Estimates for ideal, clean interfaces

ML-predicted r2SCAN+rVV10 gives Mo(110) (Im-3m) covered by Pd7Se2(001) (P2_1/c) a W_sep of 3.73 J/m².